Machine-learning estimates, not calculations

At the surrogate r2SCAN+rVV10 level, LaRu2 (111) grown on ThN (111) shows a work of separation per unit area of 2.4 J m⁻².
At the surrogate r2SCAN+rVV10 level, CsCl (110) grown on CuInSe2 (110) shows a work of separation per unit area of 0.4 J m⁻².
According to surrogate r2SCAN+rVV10, Ta2Ni (211) grown on Pd3S (001) has a work of separation per unit area of 4.3 J m⁻².
At the surrogate r2SCAN+rVV10 level, P21/m Bi2In4S9(100) on F-43m GaP(110) shows a work of separation per unit area of 0.7 J m⁻².
According to surrogate r2SCAN+rVV10, MnAl (001) grown on Lu (0001) has a work of separation per unit area of 3.4 J m⁻².
According to surrogate r2SCAN+rVV10, Tc (0001) grown on Ba4Sb2O (101) (remark: this method failed a lab check: work of separation) has a work of separation per unit area of 1.5 J m⁻².
At the surrogate r2SCAN+rVV10 level, Tm (0001) grown on GaS (0001) (remark: this method failed a lab check: work of separation) shows a work of separation per unit area of 1.8 J m⁻².
At the surrogate r2SCAN+rVV10 level, ZnGa2S4 (100) grown on B6O (01-12) shows a work of separation per unit area of 1.7 J m⁻².
At the surrogate r2SCAN+rVV10 level, YH2 (111) grown on Sc2O2S (0001) (remark: this method failed a lab check: work of separation) shows a work of separation per unit area of 1.8 J m⁻².
At the surrogate r2SCAN+rVV10 level, Ge (110) grown on Sr3Ti2O7 (001) shows a work of separation per unit area of 0.8 J m⁻².
According to surrogate r2SCAN+rVV10, I4/mcm W2B(101) on P63/mmc CaIn2P2(0001) (remark: this method failed a lab check: work of separation) has a work of separation per unit area of 2.5 J m⁻².
At the surrogate r2SCAN+rVV10 level, P-3m1 Sb2Te(0001) on Fm-3m CeO2(111) (remark: this method failed a lab check: work of separation) shows a work of separation per unit area of 0.4 J m⁻².
At the surrogate r2SCAN+rVV10 level, CoAl (110) grown on cubic GaN (110) (remark: this method failed a lab check: work of separation) shows a work of separation per unit area of 2.2 J m⁻².
At the surrogate r2SCAN+rVV10 level, BaPd (010) grown on Nb4N5 (100) shows a work of separation per unit area of 1.6 J m⁻².
According to surrogate r2SCAN+rVV10, Pt (100) grown on CoGa3 (111) has a work of separation per unit area of 4.3 J m⁻².
According to surrogate r2SCAN+rVV10, AlF3 (10-11) grown on Si2N2O (100) has a work of separation per unit area of 2.5 J m⁻².